# Surrogate-model predictions

When Ba3PdAu (space group Amm2) is calculated with ML-r2SCAN meta-GGA, the ΔE_f is -0.55 eV atom⁻¹.
We ran ML-r2SCAN meta-GGA on Ru2AgO4 (space group Pnma, No. 62) and found that its predicted E_g is 0.00 eV.
We ran ML-r2SCAN+rVV10 on amorphous 86HfO2-14SrO (mol%) (remark: a learned potential made the glass) and found that its modulus of elasticity in tension is 130 GPa.
When the interface between dysprosium and 3C-SiC(001) is calculated with ML-r2SCAN with HSE06 band edges (remark: this method failed a lab check; 4f levels left out), the φ_Bn is 0.43 eV.
When the Zn3Pd5 (021) surface (space group Cmmm, No. 65) is calculated with ML-r2SCAN meta-GGA, the electron work function is 4.58 eV.
When a missing gadolinium atom in M'-gadolinium tantalate (growth conditions giving the lowest defect formation energy) is calculated with ML-r2SCAN with HSE06 band edges (remark: further charges may be stable), the formation energy for E_F in the middle of the band gap is 2.13 eV.
We ran ML-HSE06 hybrid DFT on Sc9Ir2Fe (space group P4/mmm, No. 123) and found that its predicted E_g is 0.00 eV.
We ran ML-r2SCAN with HSE06 band edges on chlorine substituting for arsenic in clinosafflorite (cobalt diarsenide) (remark: further charges may be stable) and found that its trap level E_t − E_v (1+/0) is 0.31 eV.
We ran ML-r2SCAN+rVV10 on V3Sb(110) on a copper(111) substrate, fit 4 (remark: this method failed a lab check) and found that its work per unit area to separate the interface into two free surfaces is 4.05 J m⁻².
We ran ML-r2SCAN meta-GGA on the Ca(OH)2·H2O (10-10) surface (space group P31c, No. 159) and found that its VBM depth below vacuum is 5.70 eV.
We ran ML-r2SCAN meta-GGA on BaGeMn2F8 (space group I-4, No. 82) and found that its hole mass is 13.8 m_e.
We ran ML-r2SCAN meta-GGA on YSb on O-terminated diamond(111) and found that its interfacial energy γ is -5.01 J m⁻².